Estimates, from a fitted model

For each compound: ML-estimated formation enthalpy [eV per atom]; ML-estimated isotropic shear modulus [GPa]
Ag2Si4O9: -2.53, 33.2
Hf$_{2}$Se: -0.98, 66
Br$_{2}$Tb: -1.96, 11.5
Cs2AgGdBr6: -1.86, 8.9
B$_{3}$Cl$_{5}$F$_{12}$O$_{6}$: -1.36, 7.0
S$_{5}$V$_{2}$: -0.83, 24.9
INSi: -0.83, 20.7
ScTl$_{3}$: -0.24, 14.4
Gd$_{3}$Te$_{8}$: -1.08, 24.4
Ga$_{3}$Rh$_{5}$: -0.56, 72
Ce$_{3}$Ir$_{5}$ (Cmcm, orthorhombic): -0.72, 39.9
H$_{8}$I$_{2}$MgO$_{4}$: -1.14, 8.7
Co$_{3}$Te$_{4}$: -0.19, 37.0
Ag$_{2}$Sn: -0.03, 21.1
BiZn$_{2}$: 0.03, 15.2
Mg$_{2}$O$_{5}$SSn: -2.22, 37.0
GdO$_{7}$TaTiZn: -3.12, 68
AlF$_{4}$NO$_{8}$S$_{2}$: -1.76, 11.8
FeGe$_{4}$ (P6$_{3}$/mmc, hexagonal): -0.02, 59
Ca18Zr3GaHO26: -3.30, 68
Cd$_{4}$Se$_{2}$SnTe$_{3}$: -0.47, 14.6
CaCo$_{3}$Mg$_{5}$Sb$_{7}$: -0.42, 35.9
In$_{3}$LuO$_{9}$Sr$_{3}$: -2.69, 55
LiSb: -0.44, 14.7
BaBr$_{2}$I$_{2}$Sr: -2.30, 11.8
RbBrF4: -1.68, 7.1
Al3Ni3PtZr7: -0.66, 57
In$_{3}$Y$_{5}$: -0.54, 28.1
CrO$_{4}$Ti$_{2}$: -2.88, 74
Co$_{2}$La: -0.10, 26.5
KP3: -0.31, 9.0
O$_{4}$Rb$_{2}$Te: -1.64, 14.5